Estimates from a network trained on simulations

Crystal & Symmetry & Case & Theory & Surface energy per unit area [J m⁻²] \\
\hline
Ge5SeTe4 & R3m & (0001) surface & ML-r²SCAN & 0.16 \\